Calculated results with some random noise added

[approximate HSE06] alpha-quartz SiO2 (space group P3221), Al_Si-V_O complex: binding energy of the complex formed via Al_Si(-1) + v_O(+2) → Al_Si–v_O(+1) = 2.71 eV